Calculated results with some random noise added

## α-quartz GeO2 (P3121), substitutional aluminum on the germanium sublattice next to interstitial hydrogen
approximate HSE06 results
binding energy, neutral complex from neutral partners: 4.51 eV

## baddeleyite-type HfO2, Sc_Hf-Cu_i pair
approximate HSE06 results
binding energy associated with Sc_Hf(-1) + Cu_i(+2) → Sc_Hf–Cu_i(+1): 0.84 eV

## GaAs, interstitially diffusing Zr [+2], zinc-blende, unpaired electrons: 2
approximate HSE06 results
remark: The search reached its limit of time before it had tried every likely hop, so a lower path is likelier than usual; If the spin changes on the way, to 0 unpaired electrons, the barrier in r2SCAN could be as low as 1.20 eV; If the spin changes on the way, to 0 unpaired electrons, the barrier in HSE06 could be as low as 1.32 eV
migration energy (in all three dimensions): 2.25 eV

## anatase TiO2, N on O's site next to N on O's site
approximate HSE06 results
remark: a level of N_O–N_O may be missing
thermodynamic +4/+2 level above the valence band: 2.73 eV

## beta-Ga2O3 (C2/m), C on O's site next to Li on Ga's site
approximate HSE06 results
remark: C_O–Li_Ga(-1) has rearranged away from the named sites; C_O–Li_Ga(-2) has rearranged away from the named sites
-1/-2 level below the conduction band minimum: 0.57 eV

## α-quartz SiO2 (P3221), complex of magnesium at a silicon site and tin in place of one silicon atom
approximate HSE06 results
remark: the host may rearrange around Mg_Si–Sn_Si(+2); the host may rearrange around Mg_Si(+1); a lower state of Mg_Si(+1) may be missing
binding energy at E_F = the valence band's top: 0.62 eV

## HfZrO4 (Pc), Ta on Hf's site next to interstitial O, an ordered alloy
approximate HSE06 results
remark: the host may rearrange around Ta_Hf–O_i(-7); Ta_Hf–O_i(-7) may not be converged; some electrons of Ta_Hf–O_i(-7) may be the host's own; some electrons of Ta_Hf(-4) may be the host's own
equilibrium binding energy at the conduction band's bottom: -0.13 eV

## fluorite CaF2, nearest-neighbor pair of yttrium replacing a calcium atom and substitutional yttrium on the calcium sublattice
approximate HSE06 results
remark: the host may rearrange around Y_Ca–Y_Ca(-1); the host may rearrange around Y_Ca–Y_Ca(-2)
transition level above valence band (-1/-2): 9.2 eV